Machine-learning estimates, not calculations

According to ML-predicted r2SCAN+rVV10, HfO2(010) [Pbca] covered by TiSi(110) [Pnma] (remark: this method failed a lab check: work of separation) has a W_sep of 1.98 J/m2.
According to ML-predicted r2SCAN+rVV10, Fm-3m Pt(100) on F-43m ZnS(110) (remark: this method failed a lab check: work of separation) has a W_sep of 1.94 J/m2.